ML-r2SCAN meta-GGA gives Be2SiON2 (P21/m, No. 11) an εs of 7.9.
ML-r2SCAN+rVV10 gives glassy Hf0.73Zr0.14Y0.13O1.935 (remark: a learned potential made the glass) an E-modulus of 144 GPa.
ML-evGW0 gives LiAlCr4O6 (C222, No. 21) an estimated bandgap energy of 3.03 eV.
ML-r2SCAN+D4 predicts that Sb6Nb4S22MoF3 (P1) has a formation energy of -0.86 eV per atom.